# Output of a DFT surrogate for possibly hypothetical materials

Calculations on an I-42d ZnSnP2(100)/P2_1/c TaON(100) junction with ML-r2SCAN+rVV10 (remark: this method failed a lab check) yield a work of separation of 0.82 J/m^2.

With ML-r2SCAN+rVV10, we obtain for Ccce AuSn4(010) on P-3m1 BaMg2As2(0001), fit 2 (remark: this method failed a lab check) a work of separation of 0.79 J/m^2.

Calculations on a Fd-3m C(110)/Pnma BaSi2O5(100) junction with ML-r2SCAN+rVV10 (remark: this method failed a lab check) yield a work of separation of 0.27 J/m^2.

Calculations on a P3_121 GeO2(10-11)/P6_3mc InN(11-20) junction with ML-r2SCAN+rVV10 (remark: this method failed a lab check) yield a work of separation of 1.87 J/m^2.

With ML-r2SCAN+rVV10, we obtain for an I4_1md NbP(001)/Im-3m W(100) junction (remark: this method failed a lab check) a work of separation of 5.44 J/m^2.

With ML-r2SCAN+rVV10, we obtain for a R-3m Sb2Te2Se(0001)/F-43m GaAs(110) junction (remark: this method failed a lab check) a work of separation of 0.28 J/m^2.

Calculations on a Fm-3m Al(110)/I4_1/a CaMoO4(001) junction with ML-r2SCAN+rVV10 (remark: this method failed a lab check) yield a work of separation of 0.95 J/m^2.

With ML-r2SCAN+rVV10, we obtain for P63/mmc Ti(0001) on Fd-3m La2Zr2O7(110) (remark: this method failed a lab check) a work of separation of 1.66 J/m^2.

With ML-r2SCAN+rVV10, we obtain for P42/mnm TiO2(110) on I-42d CuGaS2(110) (remark: this method failed a lab check) a work of separation of 0.57 J/m^2.

Calculations on an Ia-3 Gd2O3(110)/C2/c Y2SiO5(20-1) junction with ML-r2SCAN+rVV10 (remark: this method failed a lab check) yield a work of separation of 1.74 J/m^2.

Calculations on a Pbcn V2C(110)/Pca2_1 ZrO2(110) junction with ML-r2SCAN+rVV10 (remark: this method failed a lab check) yield a work of separation of 3.08 J/m^2.

Calculations on a Pm-3m NdZn(110)/Ia-3 Tm2O3(110) junction with ML-r2SCAN+rVV10 (remark: this method failed a lab check) yield a work of separation of 1.63 J/m^2.

With ML-r2SCAN+rVV10, we obtain for a Pn-3m SiC2N4(110)/Pnnm FeP2(001) junction (remark: this method failed a lab check) a work of separation of 0.73 J/m^2.

With ML-r2SCAN+rVV10, we obtain for P4mm PbTiO3(100) on P2/c ScTaO4(110) (remark: this method failed a lab check) a work of separation of 1.64 J/m^2.

Calculations on a Cmc2_1 Rb2Se3(110)/Fm-3m PrN(100) junction with ML-r2SCAN+rVV10 (remark: this method failed a lab check) yield a work of separation of 0.42 J/m^2.

With ML-r2SCAN+rVV10, we obtain for an I-42m Cu2HgGeS4(001)/P4/nmm PrOI(001) junction, coincidence cell 2 (remark: this method failed a lab check) a work of separation of 0.30 J/m^2.

Calculations on a Pm-3m YZn(110)/Fm-3m PtSn2(110) junction, coincidence cell 4 with ML-r2SCAN+rVV10 (remark: this method failed a lab check) yield a work of separation of 2.22 J/m^2.

Calculations on P6/mmm AlB2(0001) on C2/m Nb6C5(11-1) with ML-r2SCAN+rVV10 (remark: this method failed a lab check) yield a work of separation of 3.30 J/m^2.

Calculations on Fd-3m LaRh2(110) on R-3c LaAlO3(0001) with ML-r2SCAN+rVV10 (remark: this method failed a lab check) yield a work of separation of 1.94 J/m^2.

With ML-r2SCAN+rVV10, we obtain for a Pm-3m BaZrO3(100)/C2/m Al2O3(100) junction (remark: this method failed a lab check) a work of separation of 1.99 J/m^2.

With ML-r2SCAN+rVV10, we obtain for P42/mnm ZnF2(100) on Fm-3m Au(111) (remark: this method failed a lab check) a work of separation of 0.56 J/m^2.

Calculations on a P6_3/mmc BN(0001)/R-3c Al2O3(01-12) junction, coincidence cell 3 with ML-r2SCAN+rVV10 (remark: this method failed a lab check) yield a work of separation of 0.45 J/m^2.

Calculations on a R-3m Sb(0001)/P2_1/c Ba2Bi2O5(100) junction with ML-r2SCAN+rVV10 (remark: this method failed a lab check) yield a work of separation of 0.36 J/m^2.

Calculations on a Pnma Tl2BeF4(001)/C2/c NdB3O6(10-1) junction with ML-r2SCAN+rVV10 (remark: this method failed a lab check) yield a work of separation of 0.57 J/m^2.